ML-r2SCAN+U+rVV10 predicts that triclinic MgMn₅CdO₁₂ (space group P1) has an elastic constant (C12) of 80 GPa.
ML-DFT-r2SCAN gives orthorhombic IrCoB (space group Fdd2) an elastic constant (C12) of 198 GPa.
ML-DFT-r2SCAN gives trigonal Mn₄Al₃V₉Ni₂ (space group P3m1) an elastic constant (C12) of 75 GPa.
ML-r2SCAN+U predicts that MgV(PO4)2 (space group P41) has an elastic constant (C12) of 32 GPa.
ML-DFT-r2SCAN gives Sr9Ta2Sn4N4 (space group R3m) an elastic constant (C12) of 24 GPa.
ML-DFT-r2SCAN predicts that monoclinic Y₁₈Sc₆TiMn₃S₂₀ (space group C2/m) has an elastic constant (C12) of 51 GPa.
ML-DFT-r2SCAN predicts that triclinic Sr₂WN₃ (space group P1̄) has an elastic constant (C12) of 60 GPa.
ML-DFT-r2SCAN predicts that hexagonal Y₂InC (space group P6₃/mmc) has an elastic constant (C12) of 48 GPa.